Estimated by a model fitted to DFT

## Al(110) [Fm-3m]/RbGeI3(100) [Pm-3m] junction
ML-r2SCAN+rVV10 results
remark: this method failed a lab check: work of separation
W_sep: 0.6 J/m^2

## Na(110) in contact with CaWO4(001)
ML-r2SCAN+rVV10 results
remark: this method failed a lab check: a work of adhesion's change between two substrates
W_sep: 0.5 J/m^2